Properties predicted by machine learning for possibly hypothetical materials.

SrRh2Si2 (P4/nmm), (112) surface by ML-r²SCAN → work function 3.61 eV
Ga1 Ge3 Pr4 (Pmm2) by ML-r2SCAN+rVV10 → energy of formation -0.91 eV per atom